{"formula": "PrBi₂AuO₄", "sg": "P4/mmm", "xc": "ML-DFT (r2SCAN)", "ε∞ (r2SCAN)": 7.04}
{"formula": "potassium β-alumina (KAl₁₁O₁₇)", "xc": "ML-hybrid DFT (HSE06)", "ε∞": 2.77}
{"formula": "LiMn2O4", "sg": "P4332", "xc": "ML-hybrid DFT (HSE06)", "ε∞": 5.05}
{"formula": "C₁₅H₁₄INO", "sg": "P2₁", "xc": "ML-hybrid DFT (HSE06)", "ε∞": 3.00}
{"formula": "BaZn2P2", "sg": "P-3m1", "xc": "ML-DFT (r2SCAN)", "ε∞": 10.5}
{"formula": "MnAlNiAsO₆", "sg": "P31m", "xc": "ML-hybrid DFT (HSE06)", "ε∞": 3.62}
{"formula": "La4Ga2AsN5", "sg": "C2/c", "xc": "ML-hybrid DFT (HSE06)", "ε∞": 8.1}
{"formula": "strontium boroarsenate", "sg": "Ibam", "xc": "ML-DFT (r2SCAN)", "ε∞ (r2SCAN)": 3.00}
{"formula": "Mn₂TiSnS₆", "sg": "R3", "xc": "ML-hybrid DFT (HSE06)", "ε∞": 10.5}
{"formula": "Hf₂Pa₂P₄O₁₉", "sg": "P3₁12", "xc": "ML-DFT (r2SCAN)", "ε∞ (r2SCAN)": 3.16}
{"formula": "HgV₂Se₆", "sg": "C2/m", "xc": "ML-DFT (r2SCAN)", "ε∞ (r2SCAN)": 16.8}
{"formula": "Cs2NaUBr6", "sg": "Cc", "xc": "ML-r2SCAN+U+rVV10 and HSE06", "ε∞": 2.91}
{"formula": "Rb₂BaSnTe₄", "sg": "I4̄2m", "xc": "ML-DFT (r2SCAN)", "ε∞ (r2SCAN)": 5.65}
{"formula": "SmMoO₄F", "sg": "P2₁/c", "xc": "ML-hybrid DFT (HSE06)", "ε∞": 3.26}
{"formula": "BaMnSiSe4", "sg": "Ama2", "xc": "ML-hybrid DFT (HSE06)", "ε∞": 5.24}
{"formula": "Na₂OsO₅", "sg": "P2₁/c", "xc": "ML-hybrid DFT (HSE06)", "ε∞": 3.24}
{"formula": "BaMgPF", "sg": "P4/nmm", "xc": "ML-hybrid DFT (HSE06)", "ε∞": 5.06}
{"formula": "Ge₃Mo₂O₉", "sg": "R3̄m", "xc": "ML-r2SCANh", "ε∞": 4.49}
{"formula": "CaLuNbO₅", "sg": "C2/c", "xc": "ML-hybrid DFT (HSE06)", "ε∞": 3.73}
{"formula": "CaGe(PO₄)₂", "sg": "C2/m", "xc": "ML-r2SCAN+U and HSE06", "ε∞": 2.79}
{"formula": "BaLa₂S₄", "sg": "Pnma", "xc": "ML-hybrid DFT (HSE06)", "ε∞": 5.32}
{"formula": "CsVO3", "sg": "Pbcm", "xc": "ML-hybrid DFT (HSE06)", "ε∞": 2.91}
{"formula": "lanthanum titanium trioxide", "sg": "P4/mbm", "xc": "ML-hybrid DFT (HSE06)", "ε∞": 5.60}
{"formula": "KThO(NO₃)₃", "sg": "P2₁", "xc": "ML-DFT (r2SCAN)", "ε∞": 2.55}